Properties predicted by machine learning for possibly hypothetical materials.

When KInAs (space group C2/m, monoclinic) is calculated with ML-r2SCAN + SOC, the linear-in-k valence-band spin-splitting parameter is 0.0000 eV Å.

We ran ML-r2SCAN + SOC on Sr3MgTi4Al8O24 (space group R-3, rhombohedral) and found that its linear-in-k valence-band spin-splitting parameter is 0.0000 eV Å.

We ran ML-r2SCAN + SOC on Mg2GaF7 (space group P4_2/mnm, tetragonal) and found that its linear-in-k valence-band spin-splitting parameter is 0.0000 eV Å.

We ran ML-r2SCAN + SOC on Sr5Zr8CoN15 (space group Cmcm, orthorhombic) and found that its linear-in-k valence-band spin-splitting parameter is 0.0000 eV Å.

We ran ML-r2SCAN + SOC on ordered Sn0.25Ge0.75S (space group R3m, rhombohedral) and found that its linear-in-k valence-band spin-splitting parameter is 0.1341 eV Å.

When C18H12FN2O2Na (space group P-1, triclinic) is calculated with ML-r2SCAN + SOC, the linear-in-k valence-band spin-splitting parameter is 0.0000 eV Å.

We ran ML-r2SCAN + SOC on RbMg4(PO4)3 (space group Pnnm, orthorhombic) and found that its linear-in-k valence-band spin-splitting parameter is 0.0000 eV Å.

When Bi2ZrN3H (space group Immm, orthorhombic) is calculated with ML-r2SCAN + SOC, the linear-in-k valence-band spin-splitting parameter is 0.0000 eV Å.

We ran ML-r2SCAN + SOC on Ge5H9C5N2OF3 (space group P-1, triclinic) and found that its linear-in-k valence-band spin-splitting parameter is 0.0000 eV Å.

When Sr10Pr4Tl3V3O28 (space group P-1, triclinic) is calculated with ML-r2SCAN + SOC, the linear-in-k valence-band spin-splitting parameter is 0.0000 eV Å.

We ran ML-r2SCAN + SOC on AgSnO(AsO4) (space group C2/c) and found that its linear-in-k valence-band spin-splitting parameter is 0.0000 eV Å.

We ran ML-r2SCAN + SOC on Zr4Si4Te3Se9S4 (space group Cmc21) and found that its linear-in-k valence-band spin-splitting parameter is 0.1551 eV Å.

When Sr5Ag2SnSe6S4 (space group Pmmn, orthorhombic) is calculated with ML-r2SCAN + SOC, the linear-in-k valence-band spin-splitting parameter is 0.0000 eV Å.

When Ba6Ni7F26 (space group Immm, orthorhombic) is calculated with ML-r2SCAN + SOC, the linear-in-k valence-band spin-splitting parameter is 0.0000 eV Å.

We ran ML-r2SCAN + SOC on CdP (space group Pbca, orthorhombic) and found that its linear-in-k valence-band spin-splitting parameter is 0.0000 eV Å.

When V5Si4SnSeO17F4 (space group P-1, triclinic) is calculated with ML-r2SCAN + SOC, the linear-in-k valence-band spin-splitting parameter is 0.0000 eV Å.

When La3ReO6Cl3 (space group P6_3/m, hexagonal) is calculated with ML-r2SCAN + SOC, the linear-in-k valence-band spin-splitting parameter is 0.0000 eV Å.

We ran ML-r2SCAN + SOC on Rb3MgSbSe4 (space group P2_1/c, monoclinic) and found that its linear-in-k valence-band spin-splitting parameter is 0.0000 eV Å.

We ran ML-r2SCAN + SOC on CoTeF6 (space group R-3) and found that its linear-in-k valence-band spin-splitting parameter is 0.0000 eV Å.

When KNaCeBr6 (space group P42nm) is calculated with ML-r2SCAN + SOC, the linear-in-k valence-band spin-splitting parameter is 0.0650 eV Å.

When MgGa2O2Te2 (space group R-3m, rhombohedral) is calculated with ML-r2SCAN + SOC, the linear-in-k valence-band spin-splitting parameter is 0.0000 eV Å.

When LiPbPO4 (space group Pna2_1, orthorhombic) is calculated with ML-r2SCAN + SOC, the linear-in-k valence-band spin-splitting parameter is 0.0739 eV Å.

We ran ML-r2SCAN + SOC on Te3Bi2 (space group R3) and found that its linear-in-k valence-band spin-splitting parameter is 0.7782 eV Å.

We ran ML-r2SCAN + SOC on B19H15O2Nb (space group P-1, triclinic) and found that its linear-in-k valence-band spin-splitting parameter is 0.0000 eV Å.

We ran ML-r2SCAN + SOC on Eu3AlC3 (space group P2_1/c, monoclinic) and found that its linear-in-k valence-band spin-splitting parameter is 0.0000 eV Å.

When Ba3GeTe (space group P21/c) is calculated with ML-r2SCAN + SOC, the linear-in-k valence-band spin-splitting parameter is 0.0000 eV Å.

We ran ML-r2SCAN + SOC on Ca2RuP4 (space group P2_1/c, monoclinic) and found that its linear-in-k valence-band spin-splitting parameter is 0.0000 eV Å.

We ran ML-r2SCAN + SOC on NH4AuWSe4 (space group P1, triclinic) and found that its linear-in-k valence-band spin-splitting parameter is 0.3446 eV Å.

When Li4PdP2O8 (space group P-1) is calculated with ML-r2SCAN + SOC, the linear-in-k valence-band spin-splitting parameter is 0.0000 eV Å.

When LaW2SbO9 (space group C2/c, monoclinic) is calculated with ML-r2SCAN + SOC, the linear-in-k valence-band spin-splitting parameter is 0.0000 eV Å.

We ran ML-r2SCAN + SOC on Mn2In2O7 (space group C222_1, orthorhombic) and found that its linear-in-k valence-band spin-splitting parameter is 0.0703 eV Å.

When Zn2S5 (space group Pnma, orthorhombic) is calculated with ML-r2SCAN + SOC, the linear-in-k valence-band spin-splitting parameter is 0.0000 eV Å.